ML-r²SCAN+rVV10 predicts that monoclinic C9H13N5O5 (space group P21) has an energy offset between the first and second valence bands of 0.00 eV.
ML-r2SCAN predicts that Zr5InSb2 (space group P4bm) has an interband imaginary permittivity ε″ at 2 eV of 17.